Estimated by a model fitted to DFT

{"compound": "film of CdSe(11-20) (P6_3mc) on ZrS3(001) (P2_1/m)", "method": "estimated r²SCAN+rVV10", "work of separation [J/m²]": 0.22}